Surrogate-model predictions

Crystal & System & Theory & Result \\
\hline
wurtzite gallium nitride & Cu-Ga pair (Cuᵢ–Gaᵢ) & ML-DFT-HSE06 & binding energy (positive if they attract) (between neutral defects) 1.75 eV \\
m-hafnium oxide & Ca-Se pair (Ca_Hf–Se_O) & ML-estimated DFT-HSE06 & binding energy (positive if they attract) (Ca_Hf(0) + Se_O(+6) → Ca_Hf–Se_O(+6)) 2.15 eV \\
theta-alumina & C-Si pair (C_Al–Si_Al) & ML-DFT-HSE06 & binding energy (positive if they attract) (C_Al(-2) + Si_Al(-1) → C_Al–Si_Al(-3)) 1.58 eV \\